Surrogate-model predictions for materials that may not exist:

Compound & Theory & Unrelaxed W_sep [J/m^2] \\
\hline
single-layer Bi2Te3 in contact with Ta2Se & ML-r2SCAN+rVV10 & 0.30 \\
single-layer PbI2 in contact with PdBi2 & ML-r2SCAN+rVV10 & 0.22 \\
single-layer ZrNCl in contact with Td-WTe2 & ML-r2SCAN+rVV10 & 0.22 \\
single-layer BiOCl in contact with Ti2CCl2 & ML-r2SCAN+rVV10 & 0.22 \\
single-layer WSi2N4 in contact with Sn(101) & ML-r2SCAN+rVV10 & 0.29 \\
single-layer BiOCl in contact with Pd(110) & ML-r2SCAN+rVV10 & 0.83 \\
single-layer MoTe2 in contact with Tl(10-10) & ML-r2SCAN+rVV10 & 0.43 \\
single-layer SnSe2 in contact with Rh(100) & ML-r2SCAN+rVV10 & 5.18 \\